Machine-learning estimates, not calculations

| formula | symmetry | system | method | remark | result |
|---|---|---|---|---|---|
| α-quartz germanium dioxide | - | Nb<sub>i</sub> diffusion, 3+ charge state | estimated DFT (r2SCAN) | - | migration barrier 1.71 eV |
| bixbyite indium oxide | - | Mo<sub>i</sub> diffusion, 2+ charge state | ML-estimated hybrid DFT (HSE06) | - | migration barrier 1.88 eV |
| CaF2 | Fm-3m | Cr migration by the interstitial mechanism, fluorite-type, charge +3 | surrogate DFT (r2SCAN) | - | migration barrier 2.13 eV |
| 2H-WS2 | P63/mmc | Zr on W's site next to interstitial H | ML-estimated hybrid DFT (HSE06) | shallow levels aren't counted | acceptor level (−/0) below E<sub>c</sub> 1.49 eV |
| m-hafnium oxide | - | pair made of lithium at an interstitial site and lithium at an interstitial site | surrogate hybrid DFT (HSE06) | - | E<sub>b</sub> (Li<sub>i</sub>′ + Li<sub>i</sub><sup>•</sup> ⇌ (Li<sub>i</sub>–Li<sub>i</sub>)<sup>×</sup>, positive = bound) 0.75 eV |
| beta-Ga2O3 | C2/m | Ge on Ga's site next to Zn on Ga's site | surrogate hybrid DFT (HSE06) | shallow levels aren't counted | double donor level (+/2+) above E<sub>v</sub> 0.33 eV |
| zinc-blende indium phosphide | - | Lu<sub>i</sub> diffusion, 3+ charge state | ML-hybrid DFT (HSE06) | - | migration barrier 1.64 eV |
| wurtzite gallium nitride | - | pair made of an iron substitutional on gallium and a tellurium substitutional on nitrogen | estimated hybrid DFT (HSE06) | - | E<sub>b</sub> (Fe<sub>Ga</sub><sup>×</sup> + Te<sub>N</sub><sup>••</sup> ⇌ (Fe<sub>Ga</sub>–Te<sub>N</sub>)<sup>••</sup>, positive = bound) 0.86 eV |
| cubic boron arsenide | - | pair made of a niobium substitutional on boron and a sulfur substitutional on arsenic | ML-hybrid DFT (HSE06) | - | E<sub>b</sub> (Nb<sub>B</sub><sup>•</sup> + S<sub>As</sub><sup>•</sup> ⇌ (Nb<sub>B</sub>–S<sub>As</sub>)<sup>••</sup>, positive = bound) 0.09 eV |
| h-boron nitride | - | pair made of a silicon substitutional on boron and carbon at an interstitial site | estimated hybrid DFT (HSE06) | shallow levels aren't counted | acceptor level (−/0) above E<sub>v</sub> 2.7 eV |
| hexagonal lanthanum oxide | - | Pd<sub>i</sub> diffusion, 2+ charge state | surrogate DFT (r2SCAN) | - | migration barrier 1.11 eV |
| cubic yttrium oxide | Ia-3 | pair made of a lutetium substitutional on yttrium and chlorine at an interstitial site | estimated hybrid DFT (HSE06) | shallow levels aren't counted | double donor level (+/2+) above E<sub>v</sub> 0.4 eV |
| 2H-tungsten diselenide | - | pair made of a molybdenum substitutional on tungsten and vanadium at an interstitial site | estimated hybrid DFT (HSE06) | shallow levels aren't counted | donor level (0/+) above E<sub>v</sub> 1.24 eV |
| alpha-SnO | P4/nmm | Si on O's site next to a vacancy of Sn | estimated hybrid DFT (HSE06) | - | E<sub>b</sub> (Si<sub>O</sub><sup>••••</sup> + Va<sub>Sn</sub>′′ + h⁺ ⇌ (Si<sub>O</sub>–Va<sub>Sn</sub>)<sup>•••</sup>, positive = bound) 4.27 eV |
| zinc-blende ZnSe | - | Fe<sub>i</sub> diffusion, neutral charge state | ML-estimated hybrid DFT (HSE06) | - | migration barrier 0.56 eV |
| cubic zinc sulfide | - | pair made of a scandium substitutional on zinc and nickel at an interstitial site | ML-estimated hybrid DFT (HSE06) | shallow levels aren't counted | triple donor level (2+/3+) above E<sub>v</sub> 0.16 eV |
| C (carbon) | Fd-3m | pair made of a substitutional oxygen atom and fluorine at an interstitial site | ML-predicted hybrid DFT (HSE06) | - | E<sub>b</sub> (O<sub>C</sub><sup>×</sup> + F<sub>i</sub>′ ⇌ (O<sub>C</sub>–F<sub>i</sub>)′, positive = bound) 2.18 eV |
| wurtzite beryllium oxide | P6<sub>3</sub>mc | pair made of a bromine substitutional on oxygen and a titanium substitutional on beryllium | ML-hybrid DFT (HSE06) | - | E<sub>b</sub> (Br<sub>O</sub>′ + Ti<sub>Be</sub>′ ⇌ (Br<sub>O</sub>–Ti<sub>Be</sub>)′′, positive = bound) 2.05 eV |
| zinc-blende gallium antimonide | - | pair made of a fluorine substitutional on antimony and a tellurium substitutional on antimony | ML-estimated hybrid DFT (HSE06) | shallow levels aren't counted | transition level (−/+) above E<sub>v</sub> 0.47 eV |
| ordered Hf<sub>0.5</sub>Zr<sub>0.5</sub>O<sub>2</sub> | Pc | pair made of a calcium substitutional on zirconium and a vacant hafnium site, modeled as an ordered alloy | ML-predicted hybrid DFT (HSE06) | - | E<sub>b</sub> (Ca<sub>Zr</sub>′′ + Va<sub>Hf</sub>′ ⇌ (Ca<sub>Zr</sub>–Va<sub>Hf</sub>)′′′, positive = bound) 0.32 eV |
| rutile SnO2 | P42/mnm | Mg on Sn's site next to interstitial Cr | estimated hybrid DFT (HSE06) | shallow levels aren't counted | double donor level (+/2+) below E<sub>c</sub> 2.38 eV |
| c-silicon | - | pair made of a substitutional fluorine atom and fluorine at an interstitial site | estimated hybrid DFT (HSE06) | - | E<sub>b</sub> (F<sub>Si</sub><sup>•</sup> + F<sub>i</sub>′ ⇌ (F<sub>Si</sub>–F<sub>i</sub>)<sup>×</sup>, positive = bound) 2.82 eV |
| bixbyite scandium oxide | - | interstitial vanadium diffusion, 3+ charge state | estimated DFT (r2SCAN) | - | migration barrier 1.91 eV |
| zinc-blende CdTe | F-43m | Li on Cd's site next to P on Te's site | ML-hybrid DFT (HSE06) | - | E<sub>b</sub> (Li<sub>Cd</sub>′ + P<sub>Te</sub>′ ⇌ (Li<sub>Cd</sub>–P<sub>Te</sub>)′′, positive = bound) -0.31 eV |